Properties predicted by machine learning for real and hypothetical materials (not simulated directly):

Formula	Symmetry	Case	Method	Surface energy γ [J/m2]
CoTcO4Br	P-1	(012) surface	ML-r²SCAN	0.2